These calculated values have been blurred a little, so none is exact

According to approximate HSE06, Zn on Ga's site next to a vacancy of Ga in zinc-blende GaP (F-43m) (remark: Zn_Ga–v_Ga(0) can rearrange into a lower defect; the host may rearrange around Zn_Ga–v_Ga(0); Zn_Ga–v_Ga can rearrange into a lower defect; v_Ga can rearrange into a lower defect) has a binding energy for Zn_Ga(-1) + v_Ga(0) + h⁺ → Zn_Ga–v_Ga(0) of 1.06 eV. At the approximate HSE06 level, the N_O-Ti_Zr pair in monoclinic ZrO2 shows a complex binding energy with E_F at the conduction band's bottom of -0.24 eV. According to approximate HSE06, a complex of a Sn atom occupying a Ga site and substitutional Zr on the Ga sublattice in β-Ga2O3 (C2/m) has a fixed-charge binding energy for Sn_Ga(+1) + Zr_Ga(+1) → Sn_Ga–Zr_Ga(+2) of -0.04 eV. At the approximate HSE06 level, a nearest-neighbor pair of a vacant Mo site and Ta replacing a Mo atom in bulk 2H-MoS2 (remark: Ta_Mo–v_Mo(-3) may not be converged; v_Mo(-3) may not be converged) shows an equilibrium binding energy at the conduction band's bottom of -0.87 eV. According to approximate HSE06, a nearest-neighbor pair of Ge replacing a Si atom and Al substituting for Si in alpha-quartz SiO2 (P3221) has a fixed-charge binding energy for Al_Si(0) + Ge_Si(0) → Al_Si–Ge_Si(0) of -0.3 eV. According to approximate HSE06, Zr at a site normally held by Y paired with a single Y vacancy at nearest-neighbour distance in C-type Y2O3 (remark: the host may rearrange around Zr_Y–v_Y(+2); the host may rearrange around v_Y(+1)) has a binding energy (positive if they attract) (Zr_Y(+1) + v_Y(+1) → Zr_Y–v_Y(+2)) of 0.26 eV. According to approximate HSE06, a nearest-neighbor pair of an extra, interstitial O atom and substitutional Zn on the Si sublattice in diamond cubic Si (Fd-3m) has a binding energy (Fermi level at the conduction band's bottom) of 0.05 eV. According to approximate HSE06, the 1NN complex of an empty Al lattice site with the Cl-on-O substitution in α-Al2O3 (remark: Cl_O–v_Al(+2) can rearrange into a lower defect; Cl_O–v_Al can rearrange into a lower defect; the host may rearrange around v_Al(+1); v_Al can rearrange into a lower defect) has a binding energy (positive if they attract) (Cl_O(+1) + v_Al(+1) → Cl_O–v_Al(+2)) of 2.71 eV. At the approximate HSE06 level, an indium vacancy beside tin at an indium site in InGaZnO4 (P2/m) (an ordered alloy) shows a binding energy of the -1 complex of 0.75 eV. According to approximate HSE06, the nearest-neighbour pair of an empty Ge lattice site and an extra H atom between lattice sites in alpha-quartz GeO2 (P3121) (remark: v_Ge–H_i(-3) may not be converged; v_Ge–H_i can rearrange into a lower defect; v_Ge(-4) may not be converged; v_Ge can rearrange into a lower defect) has a pair binding energy (v_Ge(-4) + H_i(+1) → v_Ge–H_i(-3)) of 4.14 eV. At the approximate HSE06 level, a vacancy left by a missing N atom paired with Be substituting for Al at nearest-neighbour distance in wurtzite AlN shows a binding energy, neutral complex from neutral partners of 4.46 eV. According to approximate HSE06, La on the Sr sublattice and Sc at a site normally held by Ti side by side in tetragonal SrTiO3 (remark: sensitive to the host's soft mode; the perfect host can distort, which the reference lacks) has a fixed-charge binding energy (q = 0) of -0.08 eV. At the approximate HSE06 level, a nearest-neighbor pair of O on the N site and Al replacing a B atom in h-BN (P63/mmc) shows a defect-pair binding energy for Al_B(0) + O_N(+1) → Al_B–O_N(+1) of 1.44 eV. According to approximate HSE06, a complex of Ca at a Hf site and Ta on the Hf site in monoclinic HfO2 (P21/c) (remark: the host may rearrange around Ca_Hf(0)) has a neutral-state association energy of 3.5 eV. According to approximate HSE06, Te at an As site paired with a V_Al vacancy in zinc-blende AlAs (remark: v_Al can rearrange into a lower defect) has a binding energy (attraction positive) for Te_As(+1) + v_Al(0) → Te_As–v_Al(+1) of 0.91 eV. At the approximate HSE06 hybrid DFT level, Al on Si's site next to vanadium (V, which isn't a vacancy) on Si's site in 4H-SiC (P63mc) shows an E_bind for Fermi level at the valence band maximum (positive = bound) of 0.48 eV. At the approximate HSE06 level, the Al_Zr-C_O complex in HfZrO4 (Pc) (an ordered alloy) shows a binding energy with the Fermi level at the conduction band's bottom of -0.74 eV. According to approximate HSE06, the Mg_Ga-F_i pair in wurtzite GaN (P63mc) (remark: Mg_Ga–F_i can rearrange into a lower defect; F_i can rearrange into a lower defect) has a binding energy (positive if they attract) (Fermi level at the valence band's top) of 0.74 eV. At the approximate HSE06 level, a nearest-neighbor pair of substitutional Ga on the Sn sublattice and Ga substituting for Sn in rutile SnO2 (P42/mnm) shows a neutral-state association energy of 0.62 eV. At the approximate HSE06 level, the Cl_O-V_O pair in wurtzite ZnO (P63mc) shows a binding energy (attraction positive) for Cl_O(+1) + v_O(+2) → Cl_O–v_O(+3) of -0.5 eV. According to approximate HSE06, F at a site normally held by O and a single H interstitial side by side in Si2N2O (Cmc21) (remark: the host may rearrange around F_O–H_i(0)) has a charge-conserving binding energy for F_O(+1) + H_i(-1) → F_O–H_i(0) of 2.88 eV. According to approximate HSE06, a vacancy of Si next to interstitial O in beta-Si3N4 (P63/m) (remark: v_Si–O_i(-2) can rearrange into a lower defect; v_Si–O_i can rearrange into a lower defect; v_Si can rearrange into a lower defect) has a binding energy (positive if they attract) (v_Si(-2) + O_i(0) → v_Si–O_i(-2)) of 2.12 eV. According to approximate HSE06, interstitial H paired with a single F atom replacing O at nearest-neighbour distance in zircon, ZrSiO4 has a binding energy (positive if they attract) (Fermi level at the valence band's top) of -0.41 eV. At the approximate HSE06 level, substitutional P on the Si site with the B_Si substitutional defect as its nearest neighbour in HfSiO4 (I41/amd) shows a binding energy when E_F lies at mid-gap of 0.07 eV.